Machine-learning estimates, not calculations

the cubic Ta(110)/monoclinic Gd3BiO3(100) interface was studied in estimated r2SCAN+rVV10 (remark: this method failed a lab check: work of separation), where its work of separation equals 2.83 J/m².